# A fitted model's guesses for real and hypothetical materials (not simulated directly)

a (101̄0)-oriented hexagonal GaSrAsO surface (P6₃mc) was studied in ML-r2SCAN meta-GGA, where its valence band maximum below the vacuum level equals 4.2 eV.
Within ML-r2SCAN with HSE06 band edges, a S substitutional (S_Si) in hexagonal Si (elemental silicon) (P6₃/mmc) (remark: further charges may be stable) is found to have a (1+/0) level relative to the valence band maximum of 0.5 eV.